compound & method & remark & result \\
\hline
amorphous Si73Ti27 oxide & ML-r2SCAN & a learned potential made the glass & estimated gap with tail states 3.59 eV \\
melt-quenched amorphous Ge$_{18}$Sb$_{26}$Te$_8$Se$_{48}$ (at.%) & ML-r2SCAN+D3 & a learned potential made the glass & estimated gap without tail states 1.39 eV \\
melt-quenched amorphous Al$_{0.68}$Si$_{0.32}$O$_{0.92}$N$_{0.49}$ & ML-r2SCAN & a learned potential made the glass & estimated gap with tail states 3.28 eV \\
melt-quenched amorphous SiO$_2$–Al$_2$O$_3$–TiO$_2$ (83.3 mol% SiO$_2$, 11.1 mol% Al$_2$O$_3$, 5.6 mol% TiO$_2$) & ML-r2SCAN & a learned potential made the glass & estimated gap with tail states 3.51 eV \\